Estimated by a model fitted to DFT

1. P3121 IrGe4(10-11) on F-43m ZnSe(110): estimated r2SCAN+rVV10 (remark: this method failed a lab check: work of separation) interface separation energy 0.55 J m⁻²
2. interface between AgMg(110) and LaScO3(010): estimated r2SCAN+rVV10 (remark: this method failed a lab check: a work of adhesion's change between two substrates) work of interfacial separation per unit area 1.55 J m⁻²
3. YB2(11-20) [P6/mmm] deposited on CoGe(001) [C2/m]: estimated r2SCAN+rVV10 interface separation energy 4.28 J m⁻²
4. HoHg(100) [Pm-3m] deposited on Mo3Ge(111) [Pm-3n]: estimated r2SCAN+rVV10 interface separation energy 3.64 J m⁻²
5. Tc(0001) [P63/mmc] deposited on Rh2P(111) [Fm-3m]: estimated r2SCAN+rVV10 interface separation energy 3.36 J m⁻²
6. Rh(111) [Fm-3m] deposited on Si(100) [Fd-3m]: estimated r2SCAN+rVV10 (remark: this method failed a lab check: work of separation) interface separation energy 3.99 J m⁻²
7. LaCd(110) [Pm-3m] deposited on LaFeO3(100) [Pnma]: estimated r2SCAN+rVV10 (remark: this method failed a lab check: work of separation) interface separation energy 2.26 J m⁻²
8. MnIr(112) [P4/mmm] deposited on Co2FeAl(111) [Fm-3m]: estimated r2SCAN+rVV10 interface separation energy 4.35 J m⁻²
9. P63/mmc Mo2GaC(10-12) on Im-3m Na(110): estimated r2SCAN+rVV10 interface separation energy 1.34 J m⁻²
10. Re(10-11) [P63/mmc] deposited on LaZn(100) [Pm-3m]: estimated r2SCAN+rVV10 interface separation energy 3.85 J m⁻²
11. LaSb(100) [Fm-3m] deposited on GeSe(100) [Pnma]: estimated r2SCAN+rVV10 (remark: this method failed a lab check: work of separation) interface separation energy 0.68 J m⁻²
12. Ti3O(10-11) [P-31c] deposited on ZnGeP2(110) [I-42d]: estimated r2SCAN+rVV10 (remark: this method failed a lab check: work of separation) interface separation energy 3.21 J m⁻²
13. TiSe(10-10) [P63/mmc] deposited on Cu(100) [Fm-3m]: estimated r2SCAN+rVV10 interface separation energy 1.54 J m⁻²
14. IrGe(101) [Pnma] deposited on Sr4P2O(110) [I4/mmm]: estimated r2SCAN+rVV10 (remark: this method failed a lab check: work of separation) interface separation energy 1.23 J m⁻²
15. Cmcm ZrSi2(021) on R-3c Fe2O3(0001): estimated r2SCAN+rVV10 (remark: this method failed a lab check: work of separation) interface separation energy 1.77 J m⁻²
16. Na3P(10-10) [P63/mmc] deposited on BaF2(111) [Fm-3m]: estimated r2SCAN+rVV10 interface separation energy 0.31 J m⁻²
17. P4/mmm FeNi(001) on Pm-3m NdCd(100): estimated r2SCAN+rVV10 interface separation energy 3.36 J m⁻²
18. BP(100) [F-43m] deposited on Li3Sb(100) [Fm-3m]: estimated r2SCAN+rVV10 interface separation energy 1.71 J m⁻²
19. Nb(110) [Im-3m] deposited on NaInS2(10-11) [R-3m]: estimated r2SCAN+rVV10 (remark: this method failed a lab check: work of separation) interface separation energy 2.31 J m⁻²
20. interface between CuAu(101) and layered boron nitride-structured BN(0001): estimated r2SCAN+rVV10 (remark: this method failed its lab check) work of interfacial separation per unit area 0.44 J m⁻²
21. Ni5Ge3(110) [C2] deposited on Pd(100) [Fm-3m]: estimated r2SCAN+rVV10 interface separation energy 3.76 J m⁻²
22. P63/mcm Ti5Si3(10-10) on Fd-3m YIr2(110): estimated r2SCAN+rVV10 interface separation energy 5.74 J m⁻²
23. FeAl6(100) [Cmcm] deposited on Cr2AlC(10-10) [P63/mmc]: estimated r2SCAN+rVV10 interface separation energy 2.13 J m⁻²
24. YB12(100) [Fm-3m] deposited on GaN(10-10) [P63mc]: estimated r2SCAN+rVV10 (remark: this method failed a lab check: work of separation) interface separation energy 2.85 J m⁻²
25. interface between CuAu(101) and rutile-structured GeO2(100): estimated r2SCAN+rVV10 (remark: this method failed a lab check: a work of adhesion's change between two substrates) work of interfacial separation per unit area 0.62 J m⁻²
26. interface between Hf(0001) and Bi2O3(010): estimated r2SCAN+rVV10 (remark: this method failed a lab check: a work of adhesion's change between two substrates) work of interfacial separation per unit area 2.77 J m⁻²
27. KTaO3(110) [Pm-3m] deposited on KI(110) [Fm-3m]: estimated r2SCAN+rVV10 interface separation energy 0.55 J m⁻²
28. Ag(110) [Fm-3m] deposited on V2B3(111) [Cmcm]: estimated r2SCAN+rVV10 interface separation energy 2.27 J m⁻²
29. AuBr(001) [P42/ncm] deposited on KDyS2(0001) [R-3m]: estimated r2SCAN+rVV10 interface separation energy 0.3 J m⁻²
30. interface between AgMg(110) and CaO(110): estimated r2SCAN+rVV10 (remark: this method failed a lab check: a work of adhesion's change between two substrates) work of interfacial separation per unit area 1.46 J m⁻²
31. TiSb2(112) [I4/mcm] deposited on VIr3(111) [Pm-3m]: estimated r2SCAN+rVV10 interface separation energy 3.14 J m⁻²
32. AgYTe2(101) [P-421m] deposited on Ba2PbO4(110) [I4/mmm]: estimated r2SCAN+rVV10 interface separation energy 1.13 J m⁻²